Learned estimates of DFT results for real and hypothetical materials

compound, symmetry, system, functional, remark, result
CuHf2 (110), "I4/mmm, tetragonal", -, ML-r2SCAN, -, work function 4.0 eV
As2Mo4O9 (010), "Pbam, orthorhombic", -, ML-r2SCAN+U, -, ionization energy 5.9 eV
Rh2Si2Sr, "I4/mmm, tetragonal", "pair of Rh_Si and Si_Rh antisite defects, charge: 0", ML-r2SCAN, -, energy to exchange two nearby atoms 3.8 eV
amorphous SiO2/HfO2 interface with 10.9×10¹⁴ cesium atoms per cm² added as an oxide layer, -, -, ML-r2SCAN, a learned potential made the glass; this method failed a lab check; the HfO2 is largely crystalline, threshold shift -2.19 V
bilayer MoCu2Se4, -, -, ML-r2SCAN+rVV10, this method failed a lab check, work of separation 0.32 J/m²
P6/mmm YSi2(10-10) on P-3m1 Pr2O2Se(0001), -, -, ML-r2SCAN+rVV10, this method failed a lab check, work of separation 1.0 J/m²
ZnBrCl, Cmc21, -, ML-r2SCAN+rVV10, -, bulk modulus 16 GPa
O3SeSr, "P2_1/m, monoclinic", N-for-O substitution, ML-r2SCAN with HSE06 band edges, further charges may be stable, transition level above valence band (0/-1) 2.1 eV